These calculated values have been blurred a little, so none is exact.

Density functional theory with approximate hybrid DFT (HSE06) puts the (0 0 1) in-plane migration barrier for Co interstitial migration in wurtzite BeO (neutral charge state, unpaired electrons: 1) at 0.03 eV.
The entry for Cr interstitial migration in rock-salt MgO (1+ charge state, unpaired electrons: 5) records the approximate DFT (r2SCAN) ΔEm for 3D migration as about 0.67 eV.
This section concerns Ta interstitial migration in θ-Al2O3 (5+ charge state) (remark: r2SCAN's barrier changed by +0.77 eV from the smaller supercell to the larger, so it may not be converged in the cell's size; In r2SCAN a form with the displaced host atom further from the guest, or the host further rearranged, lies up to 0.3 eV below the lowest compact form; The r2SCAN search in 240 sites also met a path whose top is at only about 2.1 eV), whose migration energy (Em) parallel to [0 1 0] in approximate hybrid DFT (HSE06) is 2.75 eV.
As for Ta interstitial migration in garnet Y3Al5O12 (5+ charge state) (remark: In r2SCAN a form with the displaced host atom further from the guest, or the host further rearranged, lies up to 0.5 eV below the lowest compact form), the ΔEm for 3D migration with approximate hybrid DFT (HSE06) comes out at about 2.21 eV.
[approximate hybrid DFT (HSE06)] The ΔEm for 3D migration for Au interstitial migration in tetragonal SrTiO3 (1+ charge state) is 1.87 eV.
The approximate hybrid DFT (HSE06) functional places the (0 0 1) in-plane migration barrier for Zn interstitial migration in wurtzite AlN (neutral charge state) at 0.53 eV.
The entry for Zn interstitial migration in zinc-blende GaSb (neutral charge state) (remark: At the lowest form or the saddle a carrier is only weakly bound, and spreads over much of the supercell) records the approximate DFT (r2SCAN) ΔEm for 3D migration as about 0.9 eV.
With approximate hybrid DFT (HSE06), the ΔEm for 3D migration for N interstitial migration in 3C-SiC (neutral charge state, unpaired electrons: 1) is 2.19 eV.
Our approximate DFT (r2SCAN) estimate of the ΔEm for 3D migration for P interstitial migration in zinc-blende GaSb (1- charge state) (remark: The final single points moved r2SCAN's barrier by +0.25 eV, so it depends on the k-points, or on which electronic state a run finds) is 0.74 eV.
Next is B interstitial migration in tetragonal ZrO2 (3+ charge state) (remark: With this defect the whole of the smaller supercell can distort from the tetragonal structure, and fall in r2SCAN by 0.2 eV), where approximate DFT (r2SCAN) puts the (0 0 1) in-plane migration barrier at about 1.08 eV.
Approximate DFT (r2SCAN) | diffusion of the Ge_C-V_C complex in diamond-cubic C (2- charge state) | ΔEm for 3D migration | about 8.24 eV
Estimated (0 0 1) in-plane migration barrier for P interstitial migration in hexagonal BN (1+ charge state, unpaired electrons: 2) (approximate DFT (r2SCAN)): 0.13 eV.
